Neural-network predictions for materials that may not exist

Q: What does ML-r2SCAN+rVV10 give for melt-quenched amorphous BaO-La2O3-HfO2-SrO (21.1 mol% HfO2, 17 mol% La2O3 and 10.5 mol% SrO, balance BaO) (remark: a learned potential made the glass)?
A: The Young modulus is 56 GPa.